Q: What does ML-r2SCAN+rVV10 with HSE06 band edges give for N<sub>Se</sub> in In<sub>4</sub>SnSe<sub>7</sub> [Pc] (growth conditions giving the lowest defect formation energy) (remark: further charges may be stable)?
A: The formation energy (E<sub>F</sub> = E<sub>g</sub>/2) is 2.38 eV.